# Neural-network predictions for known or invented materials (not simulated directly)

Compound, Method, Remark, n-type Schottky barrier height [eV]
"I4/mcm Mo2B(001) on P63mc AlN(0001)B, fit 3", ML-r²SCAN+rVV10 with HSE06 band edges, this method failed a lab check, 1.8
cesium (111) [Im-3m] contact on Cu2CdSiTe4 (001) [I-42m], ML-r²SCAN+rVV10 with HSE06 band edges, this method failed a lab check, 0.4
zirconium digermanide (021) [Cmcm] contact on tungsten disulfide (0001) [P63/mmc], ML-r²SCAN+rVV10 with HSE06 band edges, this method failed a lab check, 0.7
hafnium ditelluride (0001) [P-3m1] contact on potassium bismuth sulfide (10-14) [R-3m], ML-r²SCAN+rVV10 with HSE06 band edges, this method failed a lab check, 1.2
Fd-3m LiZn(100) on Cm ScAl3N4(010) [wurtzite (11-20)], ML-r²SCAN+rVV10 with HSE06 band edges, this method failed a lab check, 2.2
niobium nitride (10-10) [P-6m2] contact on germanium dioxide (10-10) [P3121], ML-r²SCAN+rVV10 with HSE06 band edges, this method failed a lab check, 1.6
platinum (111) [Fm-3m] contact on AlGaN2 (010) [Pmc21] [wurtzite (10-10)], ML-r²SCAN+rVV10 with HSE06 band edges, this method failed a lab check, 2.5
iron rhodium (111) [Pm-3m] contact on rubidium hexachloroplumbate (100) [Fm-3m], ML-r²SCAN+rVV10 with HSE06 band edges, this method failed a lab check, 0.3
Ba2Nb5O9 (001) [P4/mmm] contact on lutetium nitride (100) [Fm-3m], ML-r²SCAN+rVV10 with HSE06 band edges, this method failed a lab check, 0.0
zirconium trialuminide (001) [I4/mmm] contact on potassium bromate (11-20) [R3m], ML-r²SCAN+rVV10 with HSE06 band edges, this method failed a lab check, 1.6
zirconium nitride (100) [Fm-3m] contact on Li2PdO2 (011) [Immm], ML-r²SCAN+rVV10 with HSE06 band edges, this method failed a lab check, 0.9
I41md NbAs(101) on P63mc AlN(11-20), ML-r²SCAN+rVV10 with HSE06 band edges, this method failed a lab check, 2.7